Properties predicted by machine learning (not calculations):

Formula & Case & Method & Remark & Charge-state transition level (0/−) referenced to the VBM [eV] \\
\hline
arsenopyrite (iron arsenide sulfide) & bromine-on-sulfur substitution (BrS) & ML-r²SCAN with HSE06 band edges & further charges may be stable & 1.19 \\